Values estimated by a neural network for real and hypothetical materials (not simulated directly)

Crystal, Functional, Remark, Result
amorphous Si41Al30Y29 oxide, ML-hybrid DFT (HSE06), a learned potential made the glass, predicted band gap (tail states included) 5.67 eV
amorphous Si₀.₄₉Mg₀.₃₅Ti₀.₁₆O₁.₀₂₃N₀.₄₁₈, ML-DFT (r2SCAN), a learned potential made the glass, predicted band gap (tail states included) 2.26 eV
amorphous Ge14Se86, ML-hybrid DFT (HSE06), a learned potential made the glass, predicted energy gap excluding band tails 2.33 eV
amorphous Ge₁₁Sb₁₈Se₅₁S₂₀, ML-hybrid DFT (HSE06), a learned potential made the glass, predicted energy gap excluding band tails 2.09 eV
amorphous 68SiO₂·32TiO₂, ML-hybrid DFT (HSE06), a learned potential made the glass, predicted band gap (tail states included) 4.79 eV
amorphous 33.3Sc₂O₃·66.7SiO₂, ML-hybrid DFT (HSE06), a learned potential made the glass, predicted band gap (tail states included) 5.54 eV
amorphous Ga₂₈Te₆S₆₆, ML-hybrid DFT (HSE06), a learned potential made the glass, predicted energy gap excluding band tails 2.06 eV
amorphous Si64Al31Sc5 oxide, ML-hybrid DFT (HSE06), a learned potential made the glass, predicted band gap (tail states included) 5.76 eV